ML-r2SCAN gives AgMgNpO4 (#62) an ion-clamped dielectric constant of 5.2.
ML-r²SCAN+U and HSE06 predicts that YGeO2(AsO4) (#11) has an ion-clamped dielectric constant of 3.3.